Rough figures, taken from calculations and perturbed at random

wurtzite GaN, B_Ga-C_N complex / approximate HSE06 (remark: B_Ga–C_N(+3) has rearranged away from the named sites) / (3+/0) level relative to the valence band maximum 0.86 eV